compound  space group  case  method  remark  result
hexagonal CaPd₂Te₃  P6/mmm, no. 191  -  ML-r²SCAN  -  intrinsic resistivity at 300 K 84 μΩ cm
P42/n Nb3Si(110) on Pnma Sb2Se3(100)  -  -  ML-r2SCAN+rVV10  this method failed a lab check  work of separation 3.00 J/m²
LiMg2InS4  I-42m  (101) surface, from the bulk band edges  ML-HSE06  -  ionization energy 6.93 eV
amorphous SiO₂-doped HfO₂ (6 mol% SiO₂)  -  -  ML-r2SCAN+rVV10  a learned potential made the glass  formation energy relative to the pure elements -3.69 eV/atom
Hf8N7  P4332  -  ML-GGA-PBEsol  -  E_form -1.77 eV/atom
amorphous Si41La37Cu22 oxide  -  -  an ML model of a learned potential  -  mass density ρm 4.39 g/cm³
triclinic MgGe₂B₂O₈  P1̄, no. 2  -  ML-r2SCAN and r2SCAN+rVV10  -  static dielectric constant κ 9.1
Mg4NiPt5  P4/mmm  -  ML-r²SCAN  -  ωp 5.49 eV